Machine-learning estimates for materials that may not exist (not simulated directly)

| formula | symmetry | system | functional | valence band maximum below the vacuum level [eV] |
|---|---|---|---|---|
| orthorhombic Zn3Ti2O7 | Cmc21 | (021) face | ML-r2SCAN+rVV10 | 6.77 |